Machine-learning estimates for known or invented materials (not calculations):

[ML-r2SCAN+rVV10] Li2SnBrCl5 in I4mm, no. 107: distance to the next valence band = 0.008 eV
[ML-r2SCAN meta-GGA] Ba2YGa3Bi2O11 in C2, no. 5: distance to the next valence band = 0.039 eV